Output of a DFT surrogate for known or invented materials (not first-principles results)

ML-HSE06 run on Sr₃As₄Te₄ (No. 31), C_{As} (remark: further charges may be stable) finished: transition level above valence band (0/-1) = 0.50 eV